According to ML-r2SCAN+rVV10 with HSE06 band edges, P-6m2 NbN(10-10) on Pa-3 RuTe2(111) (remark: this method failed a lab check) has a Schottky barrier height for holes of 0.9 eV. According to ML-r2SCAN, AgAsO2 (010) (#61) (from the bulk band edges) has a conduction band minimum below the vacuum level of 3.1 eV. At the ML-r2SCAN+U level, Rb2MnC2O6 (#166) shows an energy offset of the next same-spin conduction band of 0.3 eV. According to ML-r2SCAN+rVV10, BiAgCs2 (#63) has a m*h,∥c of 1.9 m₀. At the ML-r2SCAN+rVV10 level, SbSe2 (#12) shows a TD derived from the average phonon frequency of 230 K. At the ML-r2SCAN+U level, ZnMn2P2O8 (#1) shows an energy offset of the next same-spin conduction band of 1.2 eV. According to ML-r2SCAN+rVV10, amorphous Hf79Ti11Zr10 oxide (remark: a learned potential made the glass) has a mean bond distance of 2.09 Å. According to ML-r2SCAN, Y4Ti5Nb2Al12Ru5 (F222) has a ρ0 × λ of 34 ×10⁻¹⁶ Ω m².